Task: estimate the ML-r2SCAN+rVV10 result for CrB₂Te₈P in C2/m, No. 12.
Answer: formation energy per atom 0.0 eV atom⁻¹

Q: What does ML-r2SCAN+U give for Cu2Si5S11 in C2/m?
A: The bulk modulus B0 is 23 GPa.